Values estimated by a neural network for possibly hypothetical materials (not calculations)

ML-r2SCAN run on Ge2TeSe [P21/m] finished: max. phonon frequency = 204 cm-1
ML-r2SCAN run on Ti2VCo3 [P-1] finished: max. phonon frequency = 342 cm-1
ML-r2SCAN run on LaSc3O6 [Pm-3m] finished: max. phonon frequency = 708 cm-1
ML-r2SCAN run on CaNbF7 [P21/m] finished: max. phonon frequency = 699 cm-1